| compound | functional | remark | work of separation [J/m²] |
|---|---|---|---|
| F-43m YNiSb(110) on Pnma Sr3SiO(001), fit 2 | ML-r2SCAN+rVV10 | this method failed a lab check | 1.29 |
| Pnma Cd2GeAs4(001) on P63/mmc Er(10-10) | ML-r2SCAN+rVV10 | this method failed a lab check | 2.78 |
| YZn (100)/TiAl$_{3}$ (001) stack | ML-r2SCAN+rVV10 | this method failed a lab check | 3.12 |
| Sr$_{2}$SnS$_{4}$ (100)/Ag$_{2}$O (110) stack | ML-r2SCAN+rVV10 | this method failed a lab check | 1.13 |